Crystal & Space group & System & Method & Result \\
\hline
Sc4Cr5SbTe5S4 & P4mm & - & ML-r2SCAN+rVV10 & bulk modulus 59 GPa \\
Fe$_2$CaSiAs & No. 107 & - & ML-r2SCAN & estimated band gap 0.00 eV \\
Ba6ZnCu2Mo3O18 & I4/m & (310) surface & ML-r2SCAN & adsorption energy of F by r2SCAN -0.14 eV \\
Cd3Ca9Bi4I12 & Pm-3n & - & ML-r2SCAN+rVV10 & estimated band gap 1.40 eV \\